Estimates, from a fitted model

Table. ML-estimated energy gap [eV].
Ba5.92Mg0.08EuCl2H12: 2.10
BaGeSe3: 1.96
Cr0.02In1.98O3: 3.18
FeSi2SnS6: 1.49
MnTl2Se2: 1.13
Bi1.7In0.3S3: 1.08
Na9HRu3S10: 1.32
InCuTeCl: 1.62
InPS: 1.47
ZrNCl0.94F0.06: 2.82
CaEuTiSiS6: 1.46
strontium pyroarsenate: 4.81
Nd9Ho3Cd2TeSe19: 1.68
BaRbP (space group No. 194): 1.32
NiWSe4: 0.46
Zr0.3Ge0.7O2: 5.16
Lu3GaCuSe7: 1.71
Mn3P2Se8: 2.07
Ag0.52Li0.13Bi0.45I2: 1.68
Si0.96Sn0.04 (space group Fd-3m): 1.02
RuS1.632Te0.288: 1.17
CuGa0.37In0.63Te2 (space group No. 122): 1.09
NaTaCuGe2O8: 3.00
C26H12S7.85O0.15: 2.07
Cu0.53Pt0.0054Fe0.5346Cr2.05Se4: 0.57
Sr3.996Ho0.004Al14O25: 6.29
BaI0.94Br0.06Cl: 5.91
CdIn4As1.6P2.4S: 1.07
MnP4S11: 2.72
Al0.22Ga0.78N: 3.86
Ge0.84Sn0.16Bi2Te4 (space group No. 166): 0.21
SmIn0.94Cr0.06O3 (space group No. 62): 3.69